Machine-learning estimates, not calculations

Crystal & Symmetry & Case & Theory & Result \\
\hline
bulk 2H-MoS2 & - & Hf_Mo-Co_i complex & ML-HSE06 & binding energy of the 0 complex 0.7 eV \\
tetragonal SrTiO3 & - & complex of Cl substituting for O and Sb at a Ti site & ML-estimated HSE06 & binding energy (positive if they attract) (Fermi level at the conduction band's bottom) -0.17 eV \\
ceria (CeO2) & Fm-3m & Na-on-Ce substitution immediately neighbouring interstitial Li & ML-estimated HSE06 & pair binding energy (Na_Ce(-1) + Li_i(+1) → Na_Ce–Li_i(0)) 0.82 eV \\
sinoite (Si2N2O) & - & O vacancy beside Re at a Si site & ML-HSE06 & binding energy for Re_Si(0) + v_O(0) → Re_Si–v_O(0) 1.43 eV \\
β-Ga2O3 & - & Y_Ga substitution paired with a Li atom at an interstitial site & ML-predicted HSE06 & charge-conserving binding energy for Y_Ga(0) + Li_i(+1) → Y_Ga–Li_i(+1) 0.07 eV \\
α-Al2O3 & R-3c & single Zr atom replacing Al immediately neighbouring a single Ta atom replacing Al & ML-predicted HSE06 & binding energy associated with Ta_Al(+2) + Zr_Al(+1) → Ta_Al–Zr_Al(+3) -0.71 eV \\
germanium & - & Pt at a site normally held by Ge as a nearest neighbour of one F atom in an interstitial position & surrogate HSE06 & binding energy when E_F lies at mid-gap 0.55 eV \\
2H-AlN & - & Ti-on-Al substitution paired with an interstitial Cr atom at nearest-neighbour distance & ML-predicted HSE06 & reaction energy gain for Ti_Al(-1) + Cr_i(0) → Ti_Al–Cr_i(-1) 1.2 eV \\
silicon & - & Sb occupying one Si site with Cr at an interstitial site as its nearest neighbour & ML-predicted HSE06 & binding energy (positive if they attract) (Fermi level at the valence band's top) -0.36 eV \\
m-ZrO2 & - & interstitial F next to interstitial N & ML-predicted HSE06 & pair binding energy for a Fermi level at the conduction band's bottom -0.08 eV \\
monoclinic HfO2 & P21/c & P_O-Ti_Hf complex & ML-estimated HSE06 & complex binding energy for total charge -3 -0.19 eV \\
zinc-blende ZnS & F-43m & nearest-neighbor pair of a vacant Zn site and Sn in place of one Zn atom & ML-HSE06 & binding energy of the 0 complex 1.95 eV \\
zincite (ZnO) & - & Mo_Zn-N_O complex & ML-predicted HSE06 & binding energy (positive if they attract) (Mo_Zn(+2) + N_O(-1) → Mo_Zn–N_O(+1)) 1.78 eV \\
bixbyite In2O3 & - & B_In-Ga_In pair & surrogate HSE06 & binding energy with pair and constituents neutral 0.03 eV \\
wurtzite GaN & P63mc & Y_Ga substitution paired with a Li atom at an interstitial site & estimated HSE06 & binding energy with the Fermi level at the conduction band's bottom 0.11 eV \\
wurtzite BeO & - & 1NN complex of an interstitial Fe atom with a vacancy on the O sublattice & surrogate HSE06 & stabilization energy of the pair in v_O(-2) + Fe_i(0) → v_O–Fe_i(-2) 3.75 eV \\